Surrogate-model predictions

HoMg (100) [Pm-3m] grown on Sr3SnO (110) [Pm-3m]; estimated r²SCAN+rVV10; work of separation: 1 J/m²
YH2 (111) [Fm-3m] grown on NiSb2 (010) [Pnnm]; estimated r²SCAN+rVV10; work of separation: 1.36 J/m²